compound  theory  remark  result
4H-SiC/a-Si0.6Ca0.4O1.6 interface  ML-r2SCAN with hybrid band edges  a learned potential made the glass; this method failed a lab check  conduction-band offset ΔE_c (Si0.6Ca0.4O1.6 minus 4H-SiC) 1.94 eV
indium phosphide/a-Zn0.6Y0.4O1.2 interface  ML-r2SCAN with hybrid band edges  a learned potential made the glass; this method failed a lab check  conduction-band offset ΔE_c (Zn0.6Y0.4O1.2 minus InP) 1.07 eV
4H-SiC/a-Hf0.9Si0.1O2 interface  ML-r2SCAN with hybrid band edges  a learned potential made the glass; this method failed a lab check  conduction-band offset ΔE_c (Hf0.9Si0.1O2 minus 4H-SiC) 1.08 eV
1L-MoSe2/a-Si0.8B0.2O1.9 interface  ML-r2SCAN with hybrid band edges  a learned potential made the glass; this method failed a lab check  conduction-band offset ΔE_c (Si0.8B0.2O1.9 minus MoSe2) 2.88 eV
SiGe3/a-P0.8Ba0.2O2.2 interface  ML-r2SCAN with hybrid band edges  a learned potential made the glass; this method failed a lab check  conduction-band offset ΔE_c (P0.8Ba0.2O2.2 minus SiGe3) 4.07 eV
amorphous Y0.9Ti0.1O1.55 on GaP  ML-r2SCAN with hybrid band edges  a learned potential made the glass; this method failed a lab check  conduction-band offset ΔE_c (Y0.9Ti0.1O1.55 minus GaP) 1.17 eV
InGaSb2/a-Sc0.8Hf0.2O0.97N0.42 interface  ML-r2SCAN with hybrid band edges  a learned potential made the glass; this method failed a lab check  conduction-band offset ΔE_c (Sc0.8Hf0.2O0.97N0.42 minus InGaSb2) 2.36 eV
1L-MoSe2/a-Sc0.8Ti0.2O1.6 interface  ML-r2SCAN with hybrid band edges  a learned potential made the glass; this method failed a lab check  conduction-band offset ΔE_c (Sc0.8Ti0.2O1.6 minus MoSe2) 1.79 eV